Machine-learning estimates for real and hypothetical materials (not first-principles results)

ML-r2SCAN meta-GGA predicts that SbAsO₄ in P1̄, no. 2 has an estimated band-gap energy of 3.49 eV.